# Predictions of a model fitted to DFT (not first-principles results)

Ti$_{0.73}$Ta$_{0.11}$Bi$_{0.1}$Al$_{0.06}$O$_{1.975}$ glass; ML-DFT (r2SCAN) (remark: a learned potential made the glass); dielectric constant κ (static) 28.5
amorphous Al84P16 oxide; ML-DFT (r2SCAN) (remark: a learned potential made the glass); dielectric constant κ (static) 7.28
Ta$_{0.53}$Al$_{0.31}$Lu$_{0.16}$O$_{2.03}$ glass; ML-DFT (r2SCAN) (remark: a learned potential made the glass); dielectric constant κ (static) 14.1
amorphous La60In40 oxide; ML-DFT (r2SCAN) (remark: a learned potential made the glass); dielectric constant κ (static) 21.9
Zn$_{0.77}$Sn$_{0.14}$Mg$_{0.09}$O$_{1.14}$ glass; ML-DFT (r2SCAN) (remark: a learned potential made the glass); dielectric constant κ (static) 12.9
hafnium aluminum tungsten oxynitride glass (Al/(Hf+Al+W) = 0.31, W/(Hf+Al+W) = 0.16, N/(N+O) = 0.45); ML-DFT (r2SCAN) (remark: a learned potential made the glass); dielectric constant κ (static) 19.0
Hf$_{0.47}$Al$_{0.32}$Ti$_{0.1}$La$_{0.11}$O$_{1.785}$ glass; ML-DFT (r2SCAN) (remark: a learned potential made the glass); dielectric constant κ (static) 17.3
amorphous Hf45Ta29Ti26 oxide; ML-DFT (r2SCAN) (remark: a learned potential made the glass); dielectric constant κ (static) 20.8
amorphous W71Si18Ti11 oxide; ML-DFT (r2SCAN) (remark: a learned potential made the glass); dielectric constant κ (static) 9.9
Zr$_{0.45}$Y$_{0.35}$Si$_{0.2}$O$_{1.825}$ glass; ML-DFT (r2SCAN) (remark: a learned potential made the glass); dielectric constant κ (static) 17.5
Sc$_{0.76}$La$_{0.24}$O$_{1.5}$ glass; ML-DFT (r2SCAN) (remark: a learned potential made the glass); dielectric constant κ (static) 22.2
Sn$_{0.7}$Zr$_{0.16}$Nb$_{0.14}$O$_{2.07}$ glass; ML-DFT (r2SCAN) (remark: a learned potential made the glass); dielectric constant κ (static) 16.5
Al$_{0.82}$Si$_{0.1}$Ti$_{0.08}$O$_{1.59}$ glass; ML-DFT (r2SCAN) (remark: a learned potential made the glass); dielectric constant κ (static) 8.9
Hf$_{0.51}$Sc$_{0.3}$Ti$_{0.19}$O$_{1.85}$ glass; ML-DFT (r2SCAN) (remark: a learned potential made the glass); dielectric constant κ (static) 21.3
amorphous Si72Y18B10 oxide; ML-DFT (r2SCAN) (remark: a learned potential made the glass); dielectric constant κ (static) 5.82
a-(Al₂O₃)₀.₄₀₈(WO₃)₀.₄₃₇(HfO₂)₀.₁₅₅; ML-DFT (r2SCAN) (remark: a learned potential made the glass); dielectric constant κ (static) 9.5
Ba$_{0.59}$Hf$_{0.22}$Zr$_{0.19}$O$_{1.41}$ glass; ML-DFT (r2SCAN) (remark: a learned potential made the glass); dielectric constant κ (static) 16.5
amorphous Nb7Se93; ML-DFT (r2SCAN) (remark: a learned potential made the glass); dielectric constant κ (static) 9.4
amorphous Cu35Zr32Si22Hf11 oxide; ML-DFT (r2SCAN) (remark: a learned potential made the glass); dielectric constant κ (static) 14.5
zinc hafnium oxynitride glass (Hf/(Zn+Hf) = 0.46, N/(N+O) = 0.27); ML-DFT (r2SCAN) (remark: a learned potential made the glass); dielectric constant κ (static) 18.6
Hf$_{0.68}$Na$_{0.32}$O$_{1.52}$ glass; ML-DFT (r2SCAN) (remark: a learned potential made the glass); dielectric constant κ (static) 15.5
Zr$_{0.7}$Si$_{0.24}$Mg$_{0.06}$O$_{1.94}$ glass; ML-DFT (r2SCAN) (remark: a learned potential made the glass); dielectric constant κ (static) 17.0
amorphous Hf42La30Zr28 oxide; ML-DFT (r2SCAN) (remark: a learned potential made the glass); dielectric constant κ (static) 22.4
amorphous Lu46In31Ti16Ge7 oxide; ML-DFT (r2SCAN) (remark: a learned potential made the glass); dielectric constant κ (static) 16.8
amorphous Ge14Se67Te19; ML-DFT (r2SCAN) (remark: a learned potential made the glass); dielectric constant κ (static) 12.2
In$_{0.65}$Si$_{0.18}$Ga$_{0.17}$O$_{1.59}$ glass; ML-DFT (r2SCAN) (remark: a learned potential made the glass); dielectric constant κ (static) 13.0
Ge$_{0.16}$Sb$_{0.58}$Se$_{0.26}$ glass; ML-DFT (r2SCAN) (remark: a learned potential made the glass); dielectric constant κ (static) 36.1
Al$_{0.11}$Te$_{0.66}$Se$_{0.23}$ glass; ML-DFT (r2SCAN) (remark: a learned potential made the glass); dielectric constant κ (static) 27.0
Al$_{0.69}$Ca$_{0.22}$Ge$_{0.09}$O$_{1.435}$ glass; ML-DFT (r2SCAN) (remark: a learned potential made the glass); dielectric constant κ (static) 9.3
Si$_{0.41}$Hf$_{0.29}$Ti$_{0.18}$Sr$_{0.12}$O$_{1.88}$ glass; ML-DFT (r2SCAN) (remark: a learned potential made the glass); dielectric constant κ (static) 10.8
silicon strontium oxynitride glass (Sr/(Si+Sr) = 0.19, N/(N+O) = 0.62); ML-DFT (r2SCAN) (remark: a learned potential made the glass); dielectric constant κ (static) 8.9
amorphous Si63Te27Pb10 oxide; ML-DFT (r2SCAN) (remark: a learned potential made the glass); dielectric constant κ (static) 8.2